Machine-learned estimates follow: all values approximate what the named method would give, and none is a calculation or measurement. Some random noise has been added.

Question: For the Ba_{Ge}–Ta_{Si} center in zinc-blende Si₀.₅Ge₀.₅ (ordered alloy), what is the binding energy for neutral pair from neutral constituents (energy released on pairing) in estimated hybrid DFT (HSE06)? Answer: 3.1 eV.
For a Nb$_{\mathrm{i}}$-W$_{\mathrm{Ge}}$ pair in diamond-cubic Ge (Fd-3m, No. 227), the binding energy (positive if they attract) (between neutral defects) expected from estimated hybrid DFT (HSE06) is 2.18 eV.
The predicted complex binding energy (positive = bound) for neutral defects for a Mg–Cd defect pair (Mg_Ge–Cd_Ge) in zinc blende SiGe (atomically ordered alloy), using estimated hybrid DFT (HSE06), is 0.7 eV.
The estimated hybrid DFT (HSE06) prediction for the binding energy (positive if they attract) (between neutral defects) of Ag on Si's site next to interstitial Pt in zinc-blende SiGe (F-43m, an ordered alloy) is 1.7 eV.
The estimated hybrid DFT (HSE06) functional places the total cluster binding energy for a vacancy decorated with three Bi and one N on adjacent substitutional sites in diamond-cubic Ge (Fd-3m) (remark: all defects neutral) at 6.45 eV.
The value we adopt for the estimated hybrid DFT (HSE06) complex binding energy (neutral pair from neutral constituents, energy released on pairing) of a vanadium-on-Si substitution next to a Cr-on-Si substitution in zinc-blende SiGe (#216, atomically ordered alloy) is 1.20 eV.
Checked the estimated hybrid DFT (HSE06) E_bind (energy released on pairing) for neutral defects for a substitutional indium atom complexed with an interstitial chlorine atom (In_Ge–Cl_i) in diamond-cubic Ge (#227) and got 1.0 eV.
Evaluating the complex binding energy (neutral pair from neutral constituents, energy cost of separating the pair) for interstitial Fe next to interstitial N in diamond-cubic Ge (Fd-3m) with estimated hybrid DFT (HSE06) gives 2.1 eV.
For the lanthanum-yttrium pair (La(Si)–Y(Ge)) in zinc-blende GeSi (F-43m, atomically ordered alloy), the binding energy (positive if they attract) (between neutral defects) expected from estimated hybrid DFT (HSE06) is 2.3 eV.
Result for the defect in diamond-cubic Ge (Fd-3m) made by adding an interstitial N atom to a vacancy decorated with one Mg on adjacent substitutional sites, estimated hybrid DFT (HSE06) level, incremental binding energy (separate cluster and interstitial minus the combined complex, all neutral): 3.58 eV.
In estimated hybrid DFT (HSE06), the incremental interstitial binding energy associated with the Ru interstitial attached to a dopant-vacancy complex of composition As2V in Ge (remark: all defects neutral) is about 3.0 eV.
Result for the complex formed when a single Nb interstitial joins the vacancy-centred Te4V cluster in diamond-cubic Ge (Fd-3m), estimated hybrid DFT (HSE06) level, attachment energy (one extra neutral interstitial joining a neutral cluster, positive if bound): 1.1 eV.
If you need the total vacancy-dopant binding energy for a vacancy with one Se and two Sn on neighbouring lattice sites in α-Ge (remark: all defects neutral), estimated hybrid DFT (HSE06) gives 3.5 eV.
